Within ML-DFT-r2SCAN, the (Ce_Zr + Zr_Ce) defect complex in CeZr3O8 in P-1 (charge: 0) is found to have an energy to exchange two nearby atoms of -0.1 eV.
Sn and Cu on each other's sites in Cu3Sn4 in R-3m (charge: 0) was studied in ML-DFT-r2SCAN, where its energy to exchange two nearby atoms equals 1.3 eV.
The (Po_Sn + Sn_Po) defect complex in SnPoSe4 in I4_1md (charge: 0) was studied in ML-DFT-r2SCAN, where its energy to exchange two nearby atoms equals 0.1 eV.
Within ML-DFT-r2SCAN, Tc and S on each other's sites in CuSCTc in R3m (charge: 0) is found to have an energy to exchange two nearby atoms of 5.7 eV.
Within ML-DFT-r2SCAN, the (W_Zr + Zr_W) defect complex in ZrWTeO8 in P1 (charge: 0) is found to have an energy to exchange two nearby atoms of 1.8 eV.
Within ML-DFT-r2SCAN, the (Ga_P + P_Ga) defect complex in gallium monophosphide (GaP) in F-43m (charge: 0) is found to have an energy to exchange two nearby atoms of 3.1 eV.
The (C_P + P_C) defect complex in Hf4CP3 in Pm-3m (charge: 0) was studied in ML-DFT-r2SCAN, where its energy to exchange two nearby atoms equals 2.1 eV.
Within ML-r2SCAN+rVV10, the (Ni_Nb + Nb_Ni) defect complex in MnNbNiTe2 in Pmmm (charge: 0) is found to have an energy to exchange two nearby atoms of 2.2 eV.
As and Ti on each other's sites in TiAs2 in P6222 (charge: 0) was studied in ML-DFT-r2SCAN, where its energy to exchange two nearby atoms equals 3.6 eV.
The (Ge_Pd + Pd_Ge) defect complex in Sc2PdGe in Pm (charge: 0) was studied in ML-DFT-r2SCAN, where its energy to exchange two nearby atoms equals 0.6 eV.
Within ML-DFT-r2SCAN, S and Te on each other's sites in Zn8Te7S in F-43m (charge: 0) is found to have an energy to exchange two nearby atoms of -0.1 eV.
Within ML-r2SCAN+rVV10, the (S_Rb + Rb_S) defect complex in Rb2LaNpS4 in P2/m (charge: 0) is found to have an energy to exchange two nearby atoms of 4.7 eV.
Within ML-DFT-r2SCAN, the (Mn_La + La_Mn) defect complex in LaMn4 in I4/mmm (charge: 0) is found to have an energy to exchange two nearby atoms of 3.1 eV.
Within ML-DFT-r2SCAN, the (Ac_Ge + Ge_Ac) defect complex in Ac12GeO20 in I23 (charge: 0) is found to have an energy to exchange two nearby atoms of 3.2 eV.
The (B_Cr + Cr_B) defect complex in Cr4AlB6 MAB phase (charge: 0) was studied in ML-DFT-r2SCAN, where its energy to exchange two nearby atoms equals 4.8 eV.
Within ML-DFT-r2SCAN, B and Cs on each other's sites in CsB6 in Pm-3m (charge: 0) is found to have an energy to exchange two nearby atoms of 8.8 eV.
Within ML-r2SCAN+rVV10, the Li–Rb antisite pair in tetragonal Li2RbS2 in #141 (charge: 0) is found to have an energy to exchange two nearby atoms of 1.7 eV.
Within ML-DFT-r2SCAN, the (Ir_Si + Si_Ir) defect complex in Ir31Si12 in P321 (charge: 0) is found to have an energy to exchange two nearby atoms of 1.6 eV.
Si and Cu on each other's sites in CuSi in Pnma (charge: 0) was studied in ML-DFT-r2SCAN, where its energy to exchange two nearby atoms equals 1.5 eV.
Within ML-DFT-r2SCAN, the (Cd_K + K_Cd) defect complex in KCdP3O9 in P2_12_12_1 (charge: 0) is found to have an energy to exchange two nearby atoms of 1.9 eV.
Within ML-DFT-r2SCAN, the (Ba_Si + Si_Ba) defect complex in ordered Ba0.5Sr0.5Si2 in C222_1 (charge: 0) is found to have an energy to exchange two nearby atoms of 4.0 eV.
Within ML-DFT-r2SCAN, the (C_Zr + Zr_C) defect complex in Zr7C2 in R3m (charge: 0) is found to have an energy to exchange two nearby atoms of 6.9 eV.
Within ML-DFT-r2SCAN, Cu and Rh on each other's sites in Cu2RhF6 in P42/mnm (charge: 0) is found to have an energy to exchange two nearby atoms of 0.4 eV.
The (As_P + P_As) defect complex in ordered GaP0.125As0.875 in Cmc2_1 (charge: 0) was studied in ML-DFT-r2SCAN, where its energy to exchange two nearby atoms equals -0.1 eV.
The (Nb_B + B_Nb) defect complex in YNbB4 in Immm (charge: 0) was studied in ML-DFT-r2SCAN, where its energy to exchange two nearby atoms equals 7.2 eV.
The (Cu_In + In_Cu) defect complex in AlInCu2S4 in P6_3/mmc (charge: 0) was studied in ML-DFT-r2SCAN, where its energy to exchange two nearby atoms equals 0.9 eV.
Within ML-DFT-r2SCAN, the (Ir_Zr + Zr_Ir) defect complex in ZrIr3B2 in P6/mmm (charge: 0) is found to have an energy to exchange two nearby atoms of 3.5 eV.
Within ML-r2SCAN+rVV10, the (O_N + N_O) defect complex in OH7CuN9 in C2/c (charge: 0) is found to have an energy to exchange two nearby atoms of 0.5 eV.
Within ML-DFT-r2SCAN, the (Zr_C + C_Zr) defect complex in Zr7TaC8 in Fm-3m (charge: 0) is found to have an energy to exchange two nearby atoms of 11.4 eV.
Within ML-DFT-r2SCAN, the (S_Al + Al_S) defect complex in Ho3Al6S7O3 in R-3m (charge: 0) is found to have an energy to exchange two nearby atoms of 4.2 eV.
Within ML-DFT-r2SCAN, the (Al_Ru + Ru_Al) defect complex in Ru34AlO2 in R-3m (charge: 0) is found to have an energy to exchange two nearby atoms of 0.0 eV.
Si and La on each other's sites in LaCuSi3 in I4mm (charge: 0) was studied in ML-DFT-r2SCAN, where its energy to exchange two nearby atoms equals 4.2 eV.